# Estimates from a network trained on simulations for known or invented materials

glassy As20Ge15Se31Te34 / ML-r²SCAN+rVV10 (remark: a learned potential made the glass) / formation energy per atom 0.0 eV per atom
MgTiRu2 [Fm-3m] / ML-r²SCAN+rVV10 / estimated VBM–CBM gap 0.0 eV
In0.9375Al0.0625As0.9375Sb0.0625/ZnMgTe (Zn content 56.25%) heterojunction on a (001) InP substrate / ML-HSE06 + spin-orbit coupling (remark: this method failed a lab check) / valence band discontinuity ΔE_v (positive if higher in In0.9375Al0.0625As0.9375Sb0.0625) 0.3 eV
aluminium orthophosphate [P3121, #152], hydrogen at an interstitial site, at the defect's most favorable μ limit / ML-r²SCAN with HSE06 band edges (remark: further charges may be stable) / E_form (E_F at midgap) 2.0 eV
In2TiO6 [P21212, #18] / ML-r2SCAN / E_f -2.1 eV per atom
Ba3PbO4 [C2/m, #12], (31-2) face / ML-r2SCAN / ionization potential (IP) 3.4 eV
stack with a mixed oxide of phosphorus (75%) and niobium (25%) between amorphous SiO2 and amorphous HfO2 / ML-r2SCAN (remark: a learned potential made the glass; this method failed a lab check; the HfO2 is largely crystalline) / threshold voltage shift ΔV_th -0.47 V
ZnAlON [Pmc21, #26], vanadium-on-zinc substitution / ML-HSE06 (remark: further charges may be stable) / (−/0) thermodynamic transition level above the valence band edge 3.7 eV
SnTeS4 [P2/m, #10], 300 K / ML-r²SCAN+rVV10 / lattice contribution to thermal conductivity in the isotopically pure limit 5 W/(m·K)
Ba4GeP4 [P42/nmc, #137] / ML-G0W0 with spin-orbit coupling / estimated VBM–CBM gap 1.0 eV
C14H21RuO3 [P21, #4] / ML-r²SCAN+rVV10 / estimated VBM–CBM gap 1.5 eV
R-3m RbDyO2(10-14) on Pnma YAlO3(001) / ML-r²SCAN+rVV10 (remark: this method failed a lab check) / W_sep 1.2 J m⁻²
Sb2C4NOF13 [Cmc21] / ML-r²SCAN+rVV10 / average electron effective mass 7 m_0
Ta2Ni9Rh [P4/mmm, #123] / ML-r2SCAN / modulus of rigidity 103 GPa
PtBiSb [P213, #198] / ML-r2SCAN / room-temperature resistivity 31 μΩ·cm
monolayer Sb2Te3 on Os(10-10) / ML-r²SCAN+rVV10 with HSE06 band edges (remark: this method failed a lab check) / barrier height Φ_Bn -0.1 eV
ZnPbF6 [R-3, #148], (01-12) face, from the bulk band edges / ML-r2SCAN / ionization potential (IP) 10.4 eV
KNdPdO3 [C2/m, #12] / ML-r2SCAN / modulus of rigidity 45 GPa
Ca4NdO5 [I4/m, #87] / ML-r²SCAN, quasi-harmonic to first order / r²SCAN orientation-averaged coefficient of linear thermal expansion at 300 K 12 ppm/°C
amorphous Zr92Ti8 oxide / ML-r²SCAN+rVV10 (remark: a learned potential made the glass) / dens. 5.4 g/cm^3
Fr2IrF6 [P-3m1, #164] / ML-r2SCAN (remark: without LO-TO splitting) / maximum zone-center phonon frequency (no LO-TO splitting) 584 cm^-1
Ca3TiO5 [C2/m, #12], 300 K / ML-r2SCAN / lattice contribution to thermal conductivity in the isotopically pure limit 4 W/(m·K)
V4Al5 [I4/mmm, #139], migration of the aluminum interstitial, path: the easiest / ML-r²SCAN on a learned potential's paths / barrier height for migration 0.5 eV
spinel-structured MgAl2O4 (001)/Ag (111) interface / ML-r²SCAN+rVV10 (remark: this method failed a lab check) / W_sep 0.6 J m⁻²